Estimates from a network trained on simulations for known or invented materials:

Formula, Space group, Theory, Specific surface energy [J m-2]
BaLa4ReMo3N8 (010), "Cm, no. 8", ML-r2SCAN+rVV10, 1.6
HfSnO3 (10-17), "R-3, no. 148", ML-r2SCAN+rVV10, 0.6
BaCdSnBi2 (0001), "R-3m, no. 166", ML-DFT (r2SCAN), 0.3
Y4Rh7Bi6 (111), "Im-3m, no. 229", ML-DFT (r2SCAN), 1.0